Machine-learning estimates for real and hypothetical materials (not simulated directly):

compound	method	remark	electron tunneling barrier [eV]
a-Y₀.₆Nb₀.₄O₁.₁₆N₀.₅/4H-SiC insulator-semiconductor interface	ML-r2SCAN with hybrid band edges	a learned potential made the glass; this method failed a lab check	-0.59